Compound & Space group & Theory & Remark & Highest optical phonon frequency at Γ [cm-1] \\
\hline
orthorhombic BeCaGd$_{2}$O$_{5}$ & Pna2$_{1}$, #33 & ML-r2SCAN & without LO-TO splitting & 831 \\